Compound  Space group  Functional  Remark  Magnetisation [T]
TmCo6Ge6  Fmmm, #69  ML-rVV10  4f moments left out  0.015